Estimates for ideal, clean interfaces

formula	theory	remark	interfacial work of separation [J/m²]
YB2(10−11)/Sn(100) interface	ML-predicted r2SCAN+rVV10	this method has passed no lab check, and failed one on pairs that react	1.9
P-3m1 CaCd2Sb2(0001) on Pnma Sr2Si(010)	ML-predicted r2SCAN+rVV10	-	1.3
Fd-3m Fe3O4(100) on Fm-3m ScSe(100)	ML-predicted r2SCAN+rVV10	-	1.8
P-31m Ta2N(10-10) on Pnma Sn2S3(001)	ML-predicted r2SCAN+rVV10	this method failed a lab check: work of separation	2.6